Estimates for ideal, clean interfaces

Calculations on the interface between Ce(111) and TiB(101) (FeB structure) with ML-predicted r2SCAN+rVV10 (remark: this method has passed no lab check, and failed one on pairs that react) yield a work of separation of 3.5 J/m². Calculations on Co2B(211) on an YZn(100) substrate with ML-predicted r2SCAN+rVV10 yield a work of separation of 4 J/m².